Approximate values from a learned model.

Calculations on single-layer WSSe (Se side down) contacted by AuIn2 (111) with ML-r²SCAN+rVV10 with HSE06 band edges (remark: this method failed a lab check) yield an E_c − E_F at the interface of 0.87 eV.

Calculations on single-layer HfSe2 contacted by AuAl2 (111) with ML-r²SCAN+rVV10 with HSE06 band edges (remark: this method failed a lab check) yield an E_c − E_F at the interface of 0.21 eV.

With ML-r²SCAN+rVV10 with HSE06 band edges, we obtain for single-layer PtS2 contacted by CoSi2 (111) (remark: this method failed a lab check) an E_c − E_F at the interface of 1.02 eV.

Calculations on monolayer PbI2 on Pd(111) with ML-r²SCAN+rVV10 with HSE06 band edges (remark: this method failed a lab check) yield an E_c − E_F at the interface of 0.66 eV.

With ML-r²SCAN+rVV10 with HSE06 band edges, we obtain for single-layer Bi2Te3 contacted by Ta (111) (remark: this method failed a lab check) an E_c − E_F at the interface of -0.59 eV.

With ML-r²SCAN+rVV10 with HSE06 band edges, we obtain for single-layer SnSe contacted by Co (0001) (remark: this method failed a lab check) an E_c − E_F at the interface of 0.72 eV.

Calculations on single-layer ZrNCl contacted by Sn (101) with ML-r²SCAN+rVV10 with HSE06 band edges (remark: this method failed a lab check) yield an E_c − E_F at the interface of 0.18 eV.

Calculations on single-layer α-In2Se3 (octahedral In down) contacted by Au (111) with ML-r²SCAN+rVV10 with HSE06 band edges (remark: this method failed a lab check) yield an E_c − E_F at the interface of -0.43 eV.

Calculations on single-layer WSSe (S side down) contacted by Ru (10-10) with ML-r²SCAN+rVV10 with HSE06 band edges (remark: this method failed a lab check) yield an E_c − E_F at the interface of 0.71 eV.

With ML-r²SCAN+rVV10 with HSE06 band edges, we obtain for monolayer MoSSe (S side down) on TiN(100) (remark: this method failed a lab check) an E_c − E_F at the interface of 0.14 eV.

With ML-r²SCAN+rVV10 with HSE06 band edges, we obtain for single-layer GaTe contacted by MoSi2 (110) (remark: this method failed a lab check) an E_c − E_F at the interface of 0.49 eV.

Calculations on single-layer α-In2Se3 (octahedral In down) contacted by CoSi2 (110) with ML-r²SCAN+rVV10 with HSE06 band edges (remark: this method failed a lab check) yield an E_c − E_F at the interface of -0.17 eV.

Calculations on single-layer ZrSe2 contacted by CuZn (110) with ML-r²SCAN+rVV10 with HSE06 band edges (remark: this method failed a lab check) yield an E_c − E_F at the interface of 0.24 eV.

Calculations on single-layer ZrSe2 contacted by ZrN (100) with ML-r²SCAN+rVV10 with HSE06 band edges (remark: this method failed a lab check) yield an E_c − E_F at the interface of 0.18 eV.

Calculations on single-layer SnO contacted by CoSi2 (111) with ML-r²SCAN+rVV10 with HSE06 band edges (remark: this method failed a lab check) yield an E_c − E_F at the interface of 1.58 eV.

Calculations on monolayer Bi2Te3 on RhTe2 with ML-r²SCAN+rVV10 with HSE06 band edges (remark: this method failed a lab check) yield an E_c − E_F at the interface of -0.23 eV.